Neural-network predictions for real and hypothetical materials.

Calculations on P63/mmc V2AlC(0001) on P63/mcm Hf5Si3(0001), fit 2 with ML-r2SCAN+rVV10 (remark: this method failed a lab check) yield a work of separation of 4.43 J/m². Calculations on (NO)(AsF6) [P1] with ML-r2SCAN+rVV10 yield a mean electron mass of 17.1 electron masses. With ML-r2SCAN meta-GGA, we obtain for the (001) surface of Ca2Mg5B4 [Fmmm] a surface energy of 0.73 J/m². With ML-r2SCAN meta-GGA, we obtain for Hf2Cr4Si5 [Ibam] a plasma frequency of 1.65 eV. Calculations on rhombohedral La₉Hf₂Al₄Ga₆Cu₃ [R3m, #160] with ML-r2SCAN meta-GGA yield an energy of formation of -0.49 eV per atom. With ML-r2SCAN+rVV10, we obtain for SrTiO₃(100) (Pm3̄m) covered by WSi₂(110) (I4/mmm) (remark: this method failed a lab check) a work of separation of 1.64 J/m². Calculations on a NiAl(110) (Pm3̄m) contact to CaF₂(111) (Fm3̄m) with ML-r2SCAN+rVV10 with HSE06 band edges (remark: this method failed a lab check) yield an electron barrier of 3.17 eV. With ML-r2SCAN with HSE06 band edges, we obtain for TaPd2 on InAlP2(001) (remark: this method failed a lab check) an electron barrier of 1.09 eV. Calculations on an orthorhombic NdTiAl(001) slab [Pnma, #62] with ML-r2SCAN meta-GGA yield a surface energy of 1.27 J/m². With ML-r2SCAN, averaged at 300 K, over all directions, we obtain for CdIn2FeHgS6 [P1] a mean hole mass of 6.9 mₑ. Calculations on DyNi(SeO4)(OH)3 [P1] with ML-HSE06 hybrid DFT (remark: 4f levels left out) yield an estimated band gap of 5.22 eV. With ML-r2SCAN+rVV10, we obtain for Fm-3m HfO2(110) on Fm-3m Ba2MgWO6(100) (remark: this method failed a lab check) a work of separation of 2.19 J/m². With ML-r2SCAN meta-GGA, we obtain for an orthorhombic Co₅Au₃(110) slab [Cmmm, #65] a work function of 4.76 eV. Calculations on tetragonal Y₈MgCd₃O₁₆ [P4̄m2, #115] with ML-r2SCAN meta-GGA yield an electronic permittivity by r2SCAN of 3.83. With ML-HSE06, on the structure from r2SCANh, we obtain for triclinic Ba₂Dy₉Sc₂Ga₃Fe₃Se₂₆ [P1, #1] an electronic permittivity in HSE06 of 6.86. Calculations on tetragonal La₄Y₂Au₃S₃ [I4̄2m, #121] with ML-r2SCAN+rVV10 yield an energy of formation of -1.55 eV per atom. Calculations on a-Bi–Sb–Te–S (25 at.% Bi, 47 at.% Sb, 14 at.% Te and 14 at.% S) with ML-r2SCAN+rVV10 (remark: a learned potential made the glass) yield a Young's modulus of 28.0 GPa. With ML-r2SCAN meta-GGA, we obtain for an orthorhombic KCuNpS₃(130) slab [Cmcm, #63] a surface energy of 0.43 J/m². With ML-r2SCAN meta-GGA, we obtain for the (103) surface of Sc2BiO2 [I4/mmm] a surface energy of 0.81 J/m². With an ML model of a dielectric-dependent hybrid + SOC, we obtain for β-Al1.5In0.5O3/β-In0.5Ga1.5O3 on β-Al0.5In0.5GaO3(010) (remark: this method failed a lab check) a hole barrier from the first layer into the second of -0.26 eV. With ML-HSE06 hybrid DFT, we obtain for Sn on As's site in FeAs4 [C2221] (remark: further charges may be stable) a transition level above valence band (0/-1) of 0.43 eV. With an ML model of a dielectric-dependent hybrid + SOC, we obtain for Ca₀.₅Ba₀.₅HfO₃/KNbO₃ on SrTiO₃(001) (remark: this method failed a lab check) a hole barrier from the first layer into the second of -0.18 eV. Calculations on monoclinic Sc₄Ge₃Se₁₂ [P2₁, #4] with ML-r2SCAN meta-GGA yield a bulk modulus of 31.6 GPa. Calculations on amorphous silicon-carbon (83 at.% Si and 17 at.% C, ρ = 2.454 g/cm³) with ML-r2SCAN+rVV10 (remark: a learned potential made the glass) yield a Young's modulus of 142 GPa. Calculations on Oᵢ in monoclinic Ga₂O₃ [C2/m, #12] with ML-DD-RSH-CAM (remark: further charges may be stable) yield a transition level above valence band (0/-1) of 4.42 eV. With ML-HSE06 hybrid DFT, we obtain for Na2Y2Cr7S14 [Pm] an electronic permittivity of 7.60. With ML-r2SCAN+rVV10, we obtain for a tetragonal CdZn₃Te₄(102) slab [I4̄2m, #121] (from the bulk band edges) an ionization potential of 5.41 eV. Calculations on cubic Ca₄As₂S [Fd3̄m, #227] with ML-HSE06 hybrid DFT yield an estimated band gap of 2.05 eV. Calculations on amorphous SiO2/HfO2 with an oxide layer of 50% Ga and 50% Rb with ML-r2SCAN meta-GGA (remark: a learned potential made the glass; this method failed a lab check; the HfO2 is largely crystalline) yield a threshold shift of -1.015 V. With ML-r2SCAN meta-GGA, we obtain for monoclinic La₈Zn₂In [C2/m, #12] an estimated band gap of 0.00 eV. Calculations on orthorhombic Y₂Fe₇Cu₁₆Te₂O₃₈ [I222, #23] with ML-GW (G0W0@r2SCAN) yield an estimated band gap of 0.74 eV. Calculations on trigonal Tl₄Cu₃Au₉O₈ [P3, #143] with ML-r2SCAN+U yield an energy of formation of -0.44 eV per atom.